zinc indium selenide in P-1; ML-r²SCAN, of the electrons alone, at long wavelengths; Δn: 0.071
Li2NbF5Br in I4mm; ML-r²SCAN+rVV10 shifted to the HSE06 gap; birefringence at 589 nm: 0.055
gallium(III) sulfide in P-1; ML-r²SCAN and r²SCAN+rVV10; sub-bandgap reflectance: 0.155
LaCoPt2 in Amm2; ML-r²SCAN; solar absorptance αs (opaque): 44.7 %
β-NaFeO2-type lithium indium selenide, Mg dopant on an In site (Mg_In), growth conditions most conducive to defect formation; ML-r²SCAN+rVV10 with HSE06 band edges (remark: further charges may be stable); defect formation energy at the valence band maximum (q = -1): 1.66 eV
BaPdCu2Ga4 in R-3m; ML-r²SCAN; solar absorptance αs (opaque): 38.5 %
Sr2GeO3 in Pnma; ML-r²SCAN with spin–orbit coupling; hole-band spin splitting: 0.00 meV
Cu3Mn3(AsO4)4 in P21/c; ML-r²SCAN+U shifted to the HSE06 gap; birefringence at 589 nm: 0.244
Ca3Al2P4 in P21/c; ML-r²SCAN; polaronic binding energy of a conduction electron: 51 meV
Y8GaAl2 in C2/m; ML-r²SCAN (remark: probably metallic, and in good metals electrons carry most of the heat); κ_min: 0.534 W m⁻¹ K⁻¹
Mg4PtAg3 in P4/mmm; ML-r²SCAN; average elastic wave velocity vm: 2.36 km/s
Na2Ta3Br9 in Pmc21; ML-r²SCAN shifted to the HSE06 gap; static index of refraction (electronic only): 2.35
rubidium hexachlorotitanate in Fm-3m; ML-r²SCAN+rVV10; vibrational contribution to the free energy at 100 K: 21.2 meV per atom
GaLiUCl6 in P-31c; ML-r²SCAN+U shifted to the HSE06 gap; photon energy hν at the 1 per micron onset of direct absorption: 2.97 eV
BaAgGaGe2 in I-4m2; ML-r²SCAN; ρλ product along the least favorable axis: 44.3 ×10⁻¹⁶ Ω m²
Sr2Pd2In3Au in Cm; ML-r²SCAN; bare intraband plasma frequency ħω_p: 4.29 eV